Surrogate-model predictions

{"compound": "rutile GeO2", "system": "single O vacancy and a single Ge atom replacing O on neighbouring sites", "method": "ML-HSE06", "binding energy for all-neutral constituents [eV]": 2.41}
{"compound": "Al2O3", "space_group": "R-3c", "system": "Se_O–V_O complex in the +2 charge state, corundum", "method": "ML-predicted r2SCAN", "activation energy for migration [eV]": 2.76}
{"compound": "GaN", "system": "W interstitial [+4], wurtzite", "method": "surrogate r2SCAN", "energy barrier for diffusion (excluding formation) [eV]": 1.5}
{"compound": "diamond cubic Si", "system": "N_Si-Ti_Si complex", "method": "ML-estimated HSE06", "neutral-state association energy [eV]": 0.94}